Approximate values from a learned model for possibly hypothetical materials

[ML-r²SCAN] AlAsO2 [P63/mmc]: E_form = -2.19 eV atom⁻¹
[ML-HSE] SnBe6Ge3N6O4 [P-1]: estimated band gap = 3.01 eV
[ML-r2SCAN and r2SCAN+rVV10] CeAgNaCl6 [P-31c]: electronic dielectric constant = 3.88
[ML-r²SCAN] Sc5ZrAl6 [P-1]: ρ(300 K) = 35.5 μΩ cm